crystal & space group & functional & adsorption energy of O by RPBE [eV] \\
\hline
CaFeOSe(100) & #36 & ML-RPBE & 0.45 \\